| formula | symmetry | case | functional | remark | result |
|---|---|---|---|---|---|
| W(110) coating on rutile-type SnO₂(101) | - | - | ML-r²SCAN+rVV10 with HSE06 band edges | - | n-type Schottky barrier height -0.3 eV |
| rhombohedral CuSrLi₃S₃ | No. 160 | - | ML-r²SCAN+rVV10, quasi-harmonic to first order | - | r2SCAN-calculated average linear thermal expansivity at T = 300 K 21 ×10⁻⁶ K⁻¹ |
| tetragonal PdRu₄Ti₅ | No. 123 | - | ML-DFT (r2SCAN) | - | shear modulus G 90 GPa |
| trigonal Ac₂O₂Se | No. 164 | - | ML-r²SCAN and HSE06 | - | static dielectric constant 15 |
| monoclinic Sn₂CrSr₃O₉ | No. 12 | - | ML-r²SCAN+U | - | estimated band gap Eg 0.8 eV |
| a-Sr₂Ga₂O₅/InP gate stack | - | - | ML-r²SCAN with hybrid band edges | a learned potential made the glass; this method failed a lab check | electron injection barrier 1.6 eV |
| a-As₄₄Sb₁₉Se₃₇ | - | - | ML-r²SCAN+D3 | a learned potential made the glass | estimated band gap excluding tail states 1.4 eV |
| Rb4PbSnGe2 | I-4 | Al on Ge's site | ML-r²SCAN with HSE06 band edges | further charges may be stable | acceptor ionization energy (-/0) 0.6 eV |
| LuPd(110)/GaAs(100) stack | - | - | ML-r²SCAN+rVV10 | this method failed a lab check | work of separation per unit area 2.1 J/m2 |
| monoclinic ScSbS₃ | No. 11 | N_S | ML-hybrid DFT (HSE06) | further charges may be stable | acceptor ionization energy (-/0) 0.0 eV |
| orthorhombic SnIn₂ZnP₄(0 1 0) surface | No. 31 | - | ML-DFT (r2SCAN) | - | surface energy σ 0.6 J/m2 |
| Na₂S(111)/SiGe(110) stack | - | - | ML-r²SCAN+rVV10 | this method failed a lab check | work of separation per unit area 0.3 J/m2 |